Estimated by a model fitted to DFT

Formula	Space group	System	Theory	Result
SiC	-	Au_C with a neighbouring V_C in the +1 charge state, 4H	ML-estimated r2SCAN	activation energy for migration 4.19 eV
TiO2	-	Ni on interstitial sites in charge state +1, rutile	ML-estimated HSE06	activation energy for migration 0.41 eV
HfO2	Pca21	boron migration by the interstitial mechanism, polar orthorhombic, charge +1	ML-r2SCAN	migration energy 1.17 eV
YOF	R-3m	+4 state of interstitially diffusing Hf, rhombohedral	ML-predicted r2SCAN	migration barrier 2.14 eV